SrTa4O11 (space group R32) was studied in ML-r²SCAN, where its average speed of sound equals 2.6 km/s. Within ML-r²SCAN, Ga7Ni8Pt8Au16 (space group P-62m) is found to have an average speed of sound of 1.8 km/s. Ti6Ga2Al (space group P-62m) was studied in ML-r²SCAN, where its average speed of sound equals 4.0 km/s. Within ML-r²SCAN, BaBiRuAs2 (space group I-4m2) is found to have an average speed of sound of 1.9 km/s. Within ML-r²SCAN, TiIr5Tc2 (space group I4/mmm) is found to have an average speed of sound of 3.8 km/s. Within ML-r2SCAN+U, Li4MnAs2W2O12 (space group P-6m2) is found to have an average speed of sound of 3.3 km/s. Within ML-r²SCAN, Ca2Pd2Zn (space group Immm) is found to have an average speed of sound of 2.5 km/s. Within ML-r²SCAN, PrCo3B2 (space group P4_2/mmc) is found to have an average speed of sound of 4.0 km/s. Ti5Si2As (space group I4/mcm) was studied in ML-r²SCAN, where its average speed of sound equals 4.9 km/s. ZrRhCuIn (space group F-43m) was studied in ML-r²SCAN, where its average speed of sound equals 2.5 km/s. Within ML-r²SCAN, Rh3AgSn2 (space group C2/m) is found to have an average speed of sound of 2.6 km/s. C8H12Br2Mn (space group C2/c) was studied in ML-r2SCAN+rVV10, where its average speed of sound equals 2.0 km/s. Cu2AgO3 (space group P6_3/mmc) was studied in ML-r²SCAN, where its average speed of sound equals 2.3 km/s. Y6MnS5 (space group C2/m) was studied in ML-r²SCAN, where its average speed of sound equals 3.7 km/s. Within ML-r²SCAN, Al7Ga21CoRu3 (space group P1) is found to have an average speed of sound of 3.2 km/s. TiV2Rh4 (space group I4/mmm) was studied in ML-r²SCAN, where its average speed of sound equals 3.5 km/s.